Estimated by a model fitted to DFT

[estimated r²SCAN+rVV10] rutile IrO₂(110) grown on tetragonal HgI₂(001) (remark: this method failed a lab check: work of separation): ideal work of separation = 0.76 J m-2
[estimated r²SCAN+rVV10] orthorhombic YSi(001) grown on TiO₂(101) [I4₁/amd] (remark: this method failed a lab check: work of separation): ideal work of separation = 1.28 J m-2
[estimated r²SCAN+rVV10] cubic MgAu(111) grown on orthorhombic RbO(011) (remark: this method failed a lab check: work of separation): ideal work of separation = 0.45 J m-2
[estimated r²SCAN+rVV10] Ccce AuSn4(001) on P63/mmc Os(0001): ideal work of separation = 2.7 J m-2